The following values are all machine-learning estimates of the named functional's results, rather than calculations or measurements. Some random noise has been added.

The pair stabilization energy (energy saved by combining two neutral defects into a neutral complex) for a pair of adjacent defects in SiGe (F-43m) comprising Mg on the Ge sublattice and a single W atom replacing Ge, according to surrogate HSE06, is 1.1 eV.
[surrogate HSE06] The binding energy (energy released when two neutral defects form a neutral pair) for the 1NN complex of Se at a site normally held by Ge with a vacancy left by a missing Ge atom in SiGe, ordered as zinc blende (the real alloy is random) is 2.72 eV.
The surrogate HSE06 functional places the defect-pair binding energy for the Cu_i defect as a nearest neighbour of an extra Mn atom between lattice sites in SiGe (remark: all defects neutral) at 0.6 eV.
For reference, the surrogate HSE06 pairing energy (isolated neutral defects minus neutral pair, positive if bound) for H at a site normally held by Ge adjacent to substitutional Cu on the Ge site in Ge is about 0.7 eV.
For Sb on the Ge sublattice immediately neighbouring one Se atom in place of a host Ge atom in SiGe, surrogate HSE06 gives the pair binding strength (energy by which the neutral pair lies below its separate neutral constituents) as 0.41 eV.
For the neutral-pair binding energy of an extra Li atom between lattice sites immediately neighbouring Ag on a host lattice site in Si, surrogate HSE06 yields 1.1 eV.
